Bi3ScO6 (R-3), point defect Au_Bi by an ML model of the study of a defect (r²SCAN, against HSE06's band edges) (remark: further charges may be stable) → energy of formation of the defect with the Fermi energy at the gap centre, in the growth limit that favours it 0.97 eV
Ti3Mo on amorphous HfO2 by ML-r2SCAN (remark: a learned potential made the glass) → work of separation W_sep without relaxation 3.81 J/m²
valentinite-type Sb2O3(100)–TiN(001) interface by ML-r²SCAN+rVV10 with HSE06 band edges → electron Schottky barrier 0.24 eV
Hg2ZnS3 (Cc), diffusion of interstitial S, path: the easiest by ML-r²SCAN+rVV10 on a learned potential's paths → migration barrier 0.30 eV
MgLa7Ta8O32 (C2) by ML-HSE06 → estimated band gap 0.00 eV
MnAl2Si (P63/mmc) by ML-r2SCAN → shear modulus 89 GPa
MgYAsSe (R3m), 300 K by ML-r²SCAN+rVV10 → isotopically pure κph 6.8 W m-1 K-1
Li2Sc5Ag2SbSe11 (P3m1), point defect V_Se by ML-r²SCAN with HSE06 band edges (remark: further charges may be stable) → E(-/0) - E_VBM 1.26 eV